# Values estimated by a neural network for known or invented materials (not simulated directly)

KNa2BO3 [Pmmn], Mg on Na's site by ML-r²SCAN with HSE06 band edges (remark: further charges may be stable) -> (0/+1) level relative to the valence band maximum 4.59 eV
BiGaO3/PbTiO3 on NdGaO3(001) by an ML model of a dielectric-dependent hybrid+SOC (remark: this method failed a lab check) -> CBO (PbTiO3 relative to BiGaO3) -0.63 eV
CsRuIr3As4 [Pma2] by ML-r2SCAN meta-GGA -> plasma energy ħω_p 2.66 eV
VAg2S2 [P-31m] by ML-r2SCAN meta-GGA -> average linear thermal expansion coefficient at 300 K 19.1 10⁻⁶/K
RbHgPS3 [Cmce], (001) surface, from the bulk band edges by ML-HSE06 hybrid DFT -> ionisation energy 5.45 eV
amorphous Si55B35Y10 oxide by ML-r2SCAN meta-GGA (remark: a learned potential made the glass) -> dielectric constant κ (static) 4.81
MoS2 monolayer/amorphous Nb2Ti2O9 interface by ML-r²SCAN with hybrid band edges (remark: a learned potential made the glass; this method failed a lab check) -> CBO (Nb2Ti2O9 relative to MoS2) 0.43 eV
a-Ge32Te27Se19Si15Sb7 by ML-r²SCAN+D3 (remark: a learned potential made the glass) -> form. energy 0.00 eV/atom
Mn3Sr/amorphous Al2O3 stack by ML-r2SCAN meta-GGA (remark: a learned potential made the glass; this method failed a lab check) -> effective work function of the metal on the dielectric 3.27 eV
Ge/amorphous CaZrO3 interface by ML-r²SCAN with hybrid band edges (remark: a learned potential made the glass; this method failed a lab check) -> CBO (CaZrO3 relative to Ge) 2.59 eV
LaGa5GeO11 [Pbcm], at 300 K by ML-r2SCAN meta-GGA -> monoisotopic lattice thermal conductivity 3.00 W/mK
TbZn3P3 [P63/mmc] by ML-r2SCAN meta-GGA (remark: without LO-TO splitting) -> highest-frequency Γ mode without LO–TO splitting 358 cm-1
amorphous Hf43Y31Mg21Mo5 oxide by ML-r²SCAN+rVV10 (remark: a learned potential made the glass) -> density (d) 6.95 g/cm^3
a-Ge50Sb29S21 by ML-r2SCAN meta-GGA (remark: a learned potential made the glass) -> dielectric constant κ (static) 28.4
Cs3Sc2Cr2As2O5 [I4/mmm], neutral Cs vacancy, Cs-rich by ML-r2SCAN meta-GGA -> defect formation enthalpy ΔHf 2.29 eV
Cs3RhF6 [Fm-3m] by ML-r²SCAN+rVV10 -> formation energy -2.66 eV/atom
ordered Mg0.8Cd0.2S [I-4m2], Al dopant on a Mg site (Al_Mg) by ML-r²SCAN with HSE06 band edges (remark: further charges may be stable) -> (0/+1) level relative to the valence band maximum 3.64 eV
RaPt2S4 [P21/m] by ML-r2SCAN meta-GGA -> effective mass of electrons 0.71 m0
SrSb2C16(001) surface [Cmmm] by ML-r2SCAN meta-GGA -> surface energy γ 0.12 J m-2
MgNiP2O7 [Cc] by ML-r²SCAN+U -> effective mass of electrons 26.8 m0
rhombohedral RbErS2(10-11) on rhombohedral NaTlO2(10-14) by ML-r²SCAN+rVV10 with HSE06 band edges (remark: 4f levels left out) -> VBO (RbErS2 relative to NaTlO2) 0.72 eV
Mo2Rh6B [Fm-3m], (111) surface by ML-r2SCAN meta-GGA -> CO adsorption energy (r2SCAN) -1.95 eV
P63/mcm Ti5Si3(10-10) on Fm-3m HfB12(111), fit 4 by ML-r²SCAN+rVV10 (remark: this method failed a lab check) -> work of separation (WoS) 6.09 J m-2
Na2CuAsS4 [I-4] by ML-HSE06 hybrid DFT -> predicted electronic band gap 2.39 eV
Pb(111) on HfSi(210) (FeB structure) by ML-r²SCAN+rVV10 (remark: this method failed a lab check) -> interfacial cleavage energy 1.34 J m-2
ordered In0.5Ga0.5P [R3m], O dopant on a P site (O_P), growth conditions most conducive to defect formation by ML-r²SCAN with HSE06 band edges (remark: further charges may be stable) -> formation energy ΔEf with the Fermi level at the center of the bandgap 1.32 eV
CePtGe2 [Immm] by ML-r2SCAN meta-GGA -> incompressibility 109 GPa
Zn2SnO4 [Pbam] by ML-r2SCAN meta-GGA -> effective mass (holes) 2.22 m0
AuGaZrO4 [P4/nmm] by ML-r2SCAN meta-GGA -> predicted electronic band gap 0.00 eV
Mg2Ag [I4/mmm] by ML-r2SCAN meta-GGA -> modulus of rigidity (G) 28.5 GPa
amorphous TeO2/GeO2-doped SiO2 (21 mol% TeO2 and 3 mol% GeO2) by ML-r²SCAN+rVV10 (remark: a learned potential made the glass) -> energy of formation from the elements -2.53 eV/atom
NiDyAlO4 [Imma] by ML-r²SCAN+U and HSE06 -> static dielectric constant 12.9